# Output of a DFT surrogate (not calculations)

ML-r2SCAN+rVV10 with HSE06 band edges gives the C$_{\mathrm{As}}$ defect in TeAs$_5$ (No. 5) (defect formation energy minimized over growth conditions) (remark: further charges may be stable) an E$_{form}$ (E$_F$ at midgap) of 2.58 eV.

ML-DFT (r2SCAN) gives a TiHf gate electrode on a-ZrO$_2$ (remark: a learned potential made the glass; this method failed a lab check) a metal gate effective work function of 3.73 eV.

ML-r2SCAN+rVV10 predicts that FrCeB$_2$Te$_4$Se (No. 2) (remark: without LO-TO splitting) has a highest-frequency Γ mode without LO–TO splitting of 820 cm⁻¹.

ML-DFT (r2SCAN) gives a-Hf$_{0.78}$B$_{0.13}$P$_{0.09}$O$_{1.98}$ (remark: a learned potential made the glass) a static relative permittivity ε$_r$ of 15.0.

ML-DFT (r2SCAN) gives Sc/V site exchange in Sc$_{20}$V$_5$B$_6$C (No. 38) (charge: 0) a total energy change on exchanging the positions of two nearby atoms of 0.71 eV.

ML-r2SCAN with HSE06 band edges predicts that the S$_{\mathrm{In}}$ defect in Ag$_2$InBS$_4$ (No. 82) (remark: further charges may be stable) has a donor level (+/0) above E$_v$ of 0.36 eV.

ML-DFT (r2SCAN) predicts that AgMg$_2$AlS$_4$ (No. 121) has a high-frequency relative permittivity of 4.47.

ML-DFT (r2SCAN) gives a BiCa gate electrode on a-HfO$_2$ (remark: a learned potential made the glass) an ideal work of separation with unrelaxed surfaces of 2.01 J/m².